Values estimated by a neural network for known or invented materials.

[ML-r2SCAN+rVV10] Mg3VS4 (P63/mmc) (remark: without LO-TO splitting): top zone-centre optical mode = 400 cm^-1
[ML-r²SCAN] cadmium metasilicate (R-3) (remark: without LO-TO splitting): top zone-centre optical mode = 788 cm^-1
[ML-r2SCAN+rVV10] KRb3Ba4P4 (P-1) (remark: without LO-TO splitting): top zone-centre optical mode = 229 cm^-1
[ML-r²SCAN] K3NaLi2Au2O4 (Pnnm) (remark: without LO-TO splitting): top zone-centre optical mode = 655 cm^-1
[ML-r2SCAN+rVV10] potassium cadmium trichloride (Pnma) (remark: without LO-TO splitting): top zone-centre optical mode = 262 cm^-1
[ML-r2SCAN+rVV10] LiGa5Se8 (P-42m) (remark: without LO-TO splitting): top zone-centre optical mode = 359 cm^-1
[ML-r²SCAN] Zn2HfGeO6 (Pna21) (remark: without LO-TO splitting): top zone-centre optical mode = 820 cm^-1
[ML-r2SCANh] magnesium molybdate (P2/c) (remark: without LO-TO splitting): top zone-centre optical mode = 913 cm^-1
[ML-r2SCAN+U] CaV2O6 (C2/m) (remark: without LO-TO splitting): top zone-centre optical mode = 978 cm^-1
[ML-r²SCAN] ZnBeSi2O6 (Ibam) (remark: without LO-TO splitting): top zone-centre optical mode = 1141 cm^-1
[ML-r2SCAN+rVV10] SrCa3Mn4Sb4O2 (C2) (remark: without LO-TO splitting): top zone-centre optical mode = 465 cm^-1
[ML-r2SCAN+rVV10] MgHg3Te4 (Pmn21) (remark: without LO-TO splitting): top zone-centre optical mode = 250 cm^-1
[ML-r²SCAN] Na2Li2CeO4 (C2/m) (remark: without LO-TO splitting): top zone-centre optical mode = 621 cm^-1
[ML-r2SCAN+rVV10] LiScSn2P2S8 (C2) (remark: without LO-TO splitting): top zone-centre optical mode = 560 cm^-1
[ML-r2SCAN+U] BiMoO4 (I41md) (remark: without LO-TO splitting): top zone-centre optical mode = 784 cm^-1
[ML-r²SCAN] Ge2C5 (Pna21) (remark: without LO-TO splitting): top zone-centre optical mode = 2023 cm^-1
[ML-r2SCAN+rVV10] molybdenum(VI) oxide (C2/m) (remark: without LO-TO splitting): top zone-centre optical mode = 1025 cm^-1
[ML-r²SCAN] K5InP2H4OsO14 (P-1) (remark: without LO-TO splitting): top zone-centre optical mode = 3186 cm^-1
[ML-r²SCAN] Tb4MgS7 (Cm) (remark: without LO-TO splitting): top zone-centre optical mode = 354 cm^-1
[ML-HSE] strontium disulfide (Pa-3) (remark: without LO-TO splitting): top zone-centre optical mode = 486 cm^-1
[ML-r2SCAN+rVV10] KSnN (P63mc) (remark: without LO-TO splitting): top zone-centre optical mode = 538 cm^-1
[ML-r2SCAN+U] Sr2FeAs2O6 (C2/m) (remark: without LO-TO splitting): top zone-centre optical mode = 779 cm^-1
[ML-r2SCAN+U] Ba2LaPtO6 (P21/c) (remark: without LO-TO splitting): top zone-centre optical mode = 714 cm^-1
[ML-r²SCAN] NaLi11Be7Si4O21 (P4/nmm) (remark: without LO-TO splitting): top zone-centre optical mode = 1110 cm^-1
[ML-r²SCAN] Ag2MgSiSe4 (Pmn21) (remark: without LO-TO splitting): top zone-centre optical mode = 416 cm^-1
[ML-r2SCAN+U] Li2NiO2 (I4/mmm) (remark: without LO-TO splitting): top zone-centre optical mode = 706 cm^-1
[ML-r²SCAN] Ra2SrYbSb2O9 (Fm-3m) (remark: without LO-TO splitting): top zone-centre optical mode = 691 cm^-1
[ML-r²SCAN] CaCo3Zn2 (P6/mmm) (remark: without LO-TO splitting): top zone-centre optical mode = 292 cm^-1
[ML-HSE] InPO4·H2O (P-1) (remark: without LO-TO splitting): top zone-centre optical mode = 3425 cm^-1
[ML-r2SCAN+rVV10] Sr3Al2Se6 (C2/m) (remark: without LO-TO splitting): top zone-centre optical mode = 433 cm^-1
[ML-r²SCAN] YMn2Ga3O10 (P2/m) (remark: without LO-TO splitting): top zone-centre optical mode = 764 cm^-1
[ML-r2SCAN+rVV10] CsTmRaS3 (Cmcm) (remark: without LO-TO splitting): top zone-centre optical mode = 292 cm^-1